Surrogate-model predictions

We ran ML-estimated r2SCAN+rVV10 on Pa-3 MgTe2(110) on Pm-3m KMgH3(110) and found that its work of interfacial separation is 0.7 J/m^2.
When C2/m BiSe2(10-1) on Fm-3m PbSe(100) is calculated with ML-estimated r2SCAN+rVV10, the work of interfacial separation is 0.5 J/m^2.
We ran ML-estimated r2SCAN+rVV10 on a Ga (010) coating on SrO (110) (remark: this method failed a lab check: a work of adhesion's change between two substrates) and found that its work of separation (WoS) is 1.5 J/m^2.
We ran ML-estimated r2SCAN+rVV10 on Fm-3m LaBi (100) on top of P4/mmm TaRu (111) and found that its work of interfacial separation is 2.3 J/m^2.
When P63/mcm Hf5Ge3 (10-10) on top of P4/mbm Nb3Si2 (110) is calculated with ML-estimated r2SCAN+rVV10, the work of interfacial separation is 4.2 J/m^2.
When P-3m1 NiTe2 (0001) on top of Fm-3m BaO (100) is calculated with ML-estimated r2SCAN+rVV10 (remark: this method failed a lab check: work of separation), the work of interfacial separation is 0.4 J/m^2.
When Fm-3m Au(110) on Pm-3m ScAl3(100) is calculated with ML-estimated r2SCAN+rVV10, the work of interfacial separation is 3.2 J/m^2.
We ran ML-estimated r2SCAN+rVV10 on Fm-3m ThN (111) on top of R-3m KLaTe2 (01-12) (remark: this method failed a lab check: work of separation) and found that its work of interfacial separation is 1.1 J/m^2.
We ran ML-estimated r2SCAN+rVV10 on Fm-3m PbF2 (110) on top of R-3c Al2O3 (0001) and found that its work of interfacial separation is 1.7 J/m^2.
When P4/mmm MnGa (001) on top of P63/mmc Sm (0001) is calculated with ML-estimated r2SCAN+rVV10, the work of interfacial separation is 2.7 J/m^2.
When Cmcm BaPd (111) on top of Fm-3m TiC (100) is calculated with ML-estimated r2SCAN+rVV10, the work of interfacial separation is 1.5 J/m^2.
We ran ML-estimated r2SCAN+rVV10 on Fd-3m Ge (100) on top of P21/m HfSe3 (001) and found that its work of interfacial separation is 0.6 J/m^2.
We ran ML-estimated r2SCAN+rVV10 on Pm-3m ScPd3(110) on Pnma LaCrO3(001) (remark: this method failed a lab check: work of separation) and found that its work of interfacial separation is 2.2 J/m^2.
We ran ML-estimated r2SCAN+rVV10 on I4/m Hf5Te4 (110) on top of F-43m ScPdSb (110) (remark: this method failed a lab check: work of separation) and found that its work of interfacial separation is 1.3 J/m^2.
When Fm-3m Rh2P (111) on top of P41212 Ti5Si4 (100) is calculated with ML-estimated r2SCAN+rVV10, the work of interfacial separation is 3.9 J/m^2.
We ran ML-estimated r2SCAN+rVV10 on P4/mmm MnPt (110) on top of P63/mmc Ti3AlC2 (0001) and found that its work of interfacial separation is 4.4 J/m^2.